A fitted model's guesses for materials that may not exist.

Calculations on Pbcn Mo$_{2}$Ir(010) with a P4$_{2}$/nmc ZrO$_{2}$(101) overlayer with ML-r2SCAN+rVV10 (remark: this method failed a lab check) yield a work of separation of 2.53 J/m². With ML-r2SCAN, we obtain for the (100) surface of NaNb5O13 in Fmmm an ionization potential of 6.80 eV.